Machine-learning estimates, not calculations

* 2H-MoS2 in P63/mmc, S atom occupying a Mo site next to an O_i interstitial: estimated HSE06 binding energy evaluated at mid-gap 0.48 eV
* α-quartz SiO2, extra Na atom between lattice sites directly beside P substituting for O: estimated HSE06 complex binding energy with E_F at mid-gap 1.19 eV
* germanium, Sb_Ge-Mn_i complex: ML-HSE06 binding energy (positive if they attract) (Sb_Ge(+1) + Mn_i(0) + e⁻ → Sb_Ge–Mn_i(0)) 0.16 eV
* 4H-SiC, nearest-neighbour pair of In at a site normally held by Si and the Sc-on-Si substitution: estimated HSE06 reaction energy gain for In_Si(-1) + Sc_Si(0) → In_Si–Sc_Si(-1) 0.08 eV
* hexagonal La2O3, nearest-neighbor pair of an Y_La substitution and carbon replacing a lanthanum atom: ML-HSE06 fixed-charge binding energy (q = -5) 0.28 eV
* tetragonal SrTiO3, nearest-neighbour configuration of Re on the Ti sublattice and one C atom in place of a host Sr atom: ML-HSE06 binding energy of the -1 complex 0.97 eV
* α-Al2O3, B on Al's site next to W on Al's site: surrogate HSE06 binding energy with the Fermi level at mid-gap 0.47 eV
* monoclinic ZrO2 in P21/c, Y atom occupying a Zr site paired with an extra, interstitial C atom: estimated HSE06 binding energy (positive if they attract) (between neutral defects) 3.11 eV